Machine-learning estimates, not calculations

3C-SiC in F-43m, V_C-mediated S_C diffusion, singly negative / estimated DFT-r2SCAN / migration barrier: 4.02 eV
zinc-blende ZnTe in F-43m, V_Zn-mediated Ge_Zn diffusion, net charge 0 / surrogate DFT-r2SCAN / migration barrier: 1.68 eV
wurtzite ZnO in P63mc, F interstitial migration, singly positive / ML-DFT-r2SCAN / migration barrier: 1.51 eV
Al2O3 in R-3c, Lu migration by the interstitial mechanism, corundum, charge +1 / ML-predicted DFT-HSE06 / migration barrier: 2.49 eV
rhombohedral YOF in R-3m, Ar interstitial migration, net charge 0 / ML-estimated DFT-HSE06 / migration barrier: 1.43 eV
tetragonal ZrO2 in P42/nmc, Pt interstitial migration, doubly positive / ML-predicted DFT-r2SCAN / migration barrier: 2.23 eV